Machine-learning estimates, not calculations

Q: What does surrogate r2SCAN+rVV10 give for P6/mmm ThIr5(11-21) on P63/m Nb3Se4(10-10)?
A: The ideal work of separation (W_sep) is 2.31 J/m^2.

Task: estimate the surrogate r2SCAN+rVV10 result for Fm-3m Cu(110) on Pbca HfO2(010) (remark: this method failed a lab check: work of separation).
Answer: ideal work of separation (W_sep) 1.42 J/m^2

Task: estimate the surrogate r2SCAN+rVV10 result for the Ni2Si(101)–Ni(111) interface (remark: this method has passed no lab check, and failed one on pairs that react).
Answer: separation work 4.28 J/m^2

Q: What does surrogate r2SCAN+rVV10 give for the GaN(11−20)–Mg(0001) interface (remark: this method failed its lab check)?
A: The separation work is 1.5 J/m^2.

Q: What does surrogate r2SCAN+rVV10 give for Au(111) (Fm-3m) with a LaB6(111) (Pm-3m) overlayer?
A: The ideal work of separation (W_sep) is 1.83 J/m^2.

Q: What does surrogate r2SCAN+rVV10 give for P42/mnm MnF2(100) on Pm-3m KMgF3(110)?
A: The ideal work of separation (W_sep) is 0.95 J/m^2.

Task: estimate the surrogate r2SCAN+rVV10 result for Lu2O3(100) (Ia-3) with a MgAu(100) (Pm-3m) overlayer (remark: this method failed a lab check: work of separation).
Answer: ideal work of separation (W_sep) 1.35 J/m^2

Task: estimate the surrogate r2SCAN+rVV10 result for NiB(110) (Cmcm) with an YPt3(100) (Pm-3m) overlayer.
Answer: ideal work of separation (W_sep) 3.87 J/m^2

Task: estimate the surrogate r2SCAN+rVV10 result for Fm-3m Cu(110) on Pnnm PtGe2(010).
Answer: ideal work of separation (W_sep) 2.55 J/m^2

Task: estimate the surrogate r2SCAN+rVV10 result for the SrF2(111)–Re(0001) interface (remark: this method failed a lab check: a work of adhesion's change between two substrates).
Answer: separation work 0.47 J/m^2

Task: estimate the surrogate r2SCAN+rVV10 result for Pm-3m BaNbO3(100) on Im-3m Ta(111).
Answer: ideal work of separation (W_sep) 3.18 J/m^2

Q: What does surrogate r2SCAN+rVV10 give for the WB(112)–Hf(0001) interface (remark: this method has passed no lab check, and failed one on pairs that react)?
A: The separation work is 4.76 J/m^2.